orthorhombic scandium molybdate, N at the O position (N(O)) by ML-hybrid DFT (HSE06) (remark: further charges may be stable) => (0/-) thermodynamic transition level above the valence band edge 2.41 eV
GaZn2O2As [#36], antisite As on the O sublattice (As(O)) by ML-hybrid DFT (HSE06) (remark: further charges may be stable) => (+/0) thermodynamic transition level above the valence band edge 0.42 eV
In2Ba3As4 [#58], La at the Ba position (La(Ba)) by ML-hybrid DFT (HSE06) (remark: further charges may be stable) => (+/0) thermodynamic transition level above the valence band edge 0.79 eV
TcSi/a-HfO2 interface by ML-DFT (r2SCAN) (remark: a learned potential made the glass) => rigid work of separation 1.53 J/m^2
(110) Ag3La surface [#225] by ML-DFT (r2SCAN) => work function Φ 3.21 eV
Nb4TiSr2O9 [#115] by ML-r2SCAN, from the Fermi surface => directionally averaged Drude plasma energy 2.11 eV
a-Ge0.94Sc0.06Ox by ML-DFT (r2SCAN) (remark: a learned potential made the glass) => formation energy -2.16 eV per atom
ordered GeTe1.25Se0.75 [#120] by ML-DFT (r2SCAN) => predicted energy band gap 0.71 eV
NpYNa2O6 [#14], O interstitial (O(i)) by ML-r2SCAN with HSE06 band edges (remark: further charges may be stable) => (+/0) thermodynamic transition level above the valence band edge 1.11 eV
Al13Ga3Se21 [#8] by ML-DFT (r2SCAN) => electron band mass 0.98 mₑ
Lu2Cs6Te3As5 [#217] by ML-r2SCAN+rVV10 => modulus of rigidity 7.6 GPa
NaSrAs [#194] by ML-r2SCAN+rVV10 (remark: without LO-TO splitting) => highest phonon wavenumber at q = 0 (without LO–TO splitting) 211 cm⁻¹